README: all listed values are machine-learned estimates of what the stated method would give and should not be cited as calculations or measurements. Some random noise has been added.

For a system consisting of the complex formed by a Sc-on-Si substitution and a Cl interstitial defect in zircon-type HfSiO4, the ML-estimated HSE06 E_b (positive means attraction) for neutral pair from neutral constituents is 2.6 eV.
Turning to Co on Sc's site next to interstitial Ti in cubic Sc2O3 (Ia-3), the ML-estimated HSE06 complex binding energy for neutral defects (isolated defects minus complex) amounts to 3.7 eV.
For reference, the ML-estimated HSE06 binding energy of the complex (energy released on pairing) for neutral pair from neutral constituents for an Al–Fe defect pair (Al<sub>i</sub>–Fe<sub>Cu</sub>) in cuprite Cu<sub>2</sub>O is 1.9 eV.
The ML-estimated HSE06 binding energy for neutral defects (energy cost of separating the pair) for the hafnium–chlorine complex (Hf_{Ti}–Cl_{O}) in anatase (TiO2) is 1.1 eV.
The ML-estimated HSE06 prediction for the pair binding energy for neutral pair from neutral constituents (positive means attraction) of a pair made of a substitutional S impurity at the O site and Ag at an interstitial site (S_O–Agᵢ) in cubic Sc₂O₃ (Ia-3, No. 206) is 0.5 eV.
With exchange and correlation described by ML-estimated HSE06, the E$_b$ (neutral defects, energy cost of separating the pair) for a complex of a fluorine dopant on an oxygen site and a bromine dopant on an oxygen site ($\mathrm{F_{O}}$–$\mathrm{Br_{O}}$) in α-tin monoxide (P4/nmm) is 0.35 eV.
We consider a tungsten interstitial complexed with arsenic on the yttrium site in cubic Y<sub>2</sub>O<sub>3</sub>, for which the ML-estimated HSE06 binding energy of the complex (neutral pair from neutral constituents, positive = bound) is 3.3 eV.
